At the ML-HSE level, the (001) surface of AlVO4 (Cmcm) (from the bulk band edges) shows an ionization potential of 8.15 eV.
According to ML-HSE, the (11-20) copper gallium oxide surface (R-3m, #166) (from the bulk band edges) has an ionization potential of 5.31 eV.
At the ML-HSE level, the (100) AgBaTeF surface (P4/mmm, #123) (from the bulk band edges) shows an ionization potential of 4.12 eV.
At the ML-r²SCAN level, the (11-20) IrScBa<sub>3</sub>O<sub>6</sub> surface (R-3c, #167) (from the bulk band edges) shows an ionization potential of 2.12 eV.
According to ML-r²SCAN, the (130) TiSm<sub>2</sub>O<sub>5</sub> surface (Cmcm, #63) (from the bulk band edges) (remark: 4f levels left out) has an ionization potential of 5.76 eV.
At the ML-HSE level, the (10-10) yttrium scandate surface (P6<sub>3</sub>/mmc, #194) (from the bulk band edges) shows an ionization potential of 6.43 eV.
At the ML-r2SCAN+U level, the (10-2) sodium iron double tungstate surface (C2/c, #15) (from the bulk band edges) shows an ionization potential of 8.22 eV.
At the ML-r²SCAN level, the (100) ScLa<sub>3</sub>K<sub>4</sub>S<sub>8</sub> surface (P2<sub>1</sub>/c, #14) (from the bulk band edges) shows an ionization potential of 4.44 eV.
At the ML-r2SCAN+rVV10 level, the (001) surface of Ba2Ca2P2O (I4/mmm) (from the bulk band edges) shows an ionization potential of 2.43 eV.
According to ML-r²SCAN, the (130) WHf<sub>3</sub>N<sub>6</sub> surface (Cmc2<sub>1</sub>, #36) (from the bulk band edges) has an ionization potential of 5.30 eV.
At the ML-HSE level, the (103) V<sub>2</sub>Ca<sub>3</sub>H<sub>2</sub>O<sub>5</sub> surface (Immm, #71) (from the bulk band edges) shows an ionization potential of 4.10 eV.
According to ML-HSE, the (102) GaInAg<sub>2</sub>Te<sub>4</sub> surface (I-42m, #121) (from the bulk band edges) has an ionization potential of 5.36 eV.
At the ML-HSE level, the (201) Pb<sub>2</sub>BN<sub>2</sub>Br surface (Pnma, #62) (from the bulk band edges) shows an ionization potential of 5.69 eV.
At the ML-r2SCAN+rVV10 level, the (001) CuScK<sub>2</sub>P<sub>2</sub> surface (P-4m2, #115) (from the bulk band edges) shows an ionization potential of 1.72 eV.
According to ML-HSE, the (102) Sc<sub>3</sub>K<sub>2</sub>Si<sub>2</sub>P<sub>2</sub>O<sub>7</sub> surface (I4/mmm, #139) (from the bulk band edges) has an ionization potential of 3.77 eV.
According to ML-r²SCAN, the (10-11) ScMgNaTeSe<sub>2</sub> surface (R-3m, #166) (from the bulk band edges) has an ionization potential of 4.66 eV.